# Surrogate-model predictions for real and hypothetical materials (not simulated directly)

amorphous Al$_{0.9}$Mg$_{0.1}$O$_{1.45}$ on top of MoS$_{2}$ monolayer / ML-r2SCAN with hybrid band edges (remark: a learned potential made the glass; this method failed a lab check) / electron barrier height 2.38 eV
amorphous Pr$_{0.8}$Ta$_{0.2}$O$_{1.7}$ on top of 4H-SiC / ML-r2SCAN with hybrid band edges (remark: a learned potential made the glass; this method failed a lab check; 4f levels left out) / electron barrier height 0.16 eV
amorphous Nd$_{2}$Si$_{2}$O$_{7}$ on top of 4H-SiC / ML-r2SCAN with hybrid band edges (remark: a learned potential made the glass; this method failed a lab check; 4f levels left out) / electron barrier height 1.62 eV
amorphous Zn$_{0.8}$Si$_{0.2}$O$_{1.2}$ on top of MoS$_{2}$ monolayer / ML-r2SCAN with hybrid band edges (remark: a learned potential made the glass; this method failed a lab check) / electron barrier height 1.09 eV
amorphous La0.8Ta0.2O1.7 on monolayer WS2 / ML-r2SCAN with hybrid band edges (remark: a learned potential made the glass; this method failed a lab check) / electron barrier height 3.29 eV
amorphous Mg$_{0.8}$Si$_{0.2}$O$_{1.2}$ on top of MoSe$_{2}$ monolayer / ML-r2SCAN with hybrid band edges (remark: a learned potential made the glass; this method failed a lab check) / electron barrier height 2.74 eV
amorphous LaP$_{0.14}$O$_{1.29}$ on top of GaN / ML-r2SCAN with hybrid band edges (remark: a learned potential made the glass; this method failed a lab check) / electron barrier height 1.46 eV
amorphous Al$_{0.5}$Ge$_{0.5}$O$_{0.76}$N$_{0.33}$ on top of GaN / ML-r2SCAN with hybrid band edges (remark: a learned potential made the glass; this method failed a lab check) / electron barrier height 1.26 eV
amorphous Ca$_{0.7}$Si$_{0.3}$O$_{1.11}$N$_{0.12}$ on top of Ga$_{2}$AsP / ML-r2SCAN with hybrid band edges (remark: a learned potential made the glass; this method failed a lab check) / electron barrier height 1.59 eV
amorphous Si$_{0.7}$Al$_{0.3}$N$_{1.23}$ on top of InP / ML-r2SCAN with hybrid band edges (remark: a learned potential made the glass; this method failed a lab check) / electron barrier height 2.37 eV
amorphous P$_{0.7}$In$_{0.3}$O$_{2.2}$ on top of 4H-SiC / ML-r2SCAN with hybrid band edges (remark: a learned potential made the glass; this method failed a lab check) / electron barrier height 1.95 eV
amorphous Y$_{0.6}$Si$_{0.4}$O$_{1.7}$ on top of Ge / ML-r2SCAN with hybrid band edges (remark: a learned potential made the glass; this method failed a lab check) / electron barrier height 3.23 eV
amorphous Hf$_{0.9}$Tm$_{0.1}$O$_{1.95}$ on top of AlGaAs$_{2}$ / ML-r2SCAN with hybrid band edges (remark: a learned potential made the glass; this method failed a lab check; 4f levels left out) / electron barrier height 1.34 eV
amorphous ZnZrO$_{3}$ on top of GaN / ML-r2SCAN with hybrid band edges (remark: a learned potential made the glass; this method failed a lab check) / electron barrier height 0.98 eV
amorphous La$_{0.5}$Zr$_{0.5}$O$_{1.5}$N$_{0.17}$ on top of GaN / ML-r2SCAN with hybrid band edges (remark: a learned potential made the glass; this method failed a lab check) / electron barrier height 1.48 eV
amorphous Ta$_{0.9}$Al$_{0.1}$O$_{2.4}$ on top of 4H-SiC / ML-r2SCAN with hybrid band edges (remark: a learned potential made the glass; this method failed a lab check) / electron barrier height 0.33 eV